formula	symmetry	case	method	surface energy γ [J m-2]
cubic molybdenum iron nitride (Mo<sub>3</sub>Fe<sub>2</sub>N)	P4<sub>1</sub>32, No. 213	(2 1 0)-oriented surface	ML-r2SCAN	2.7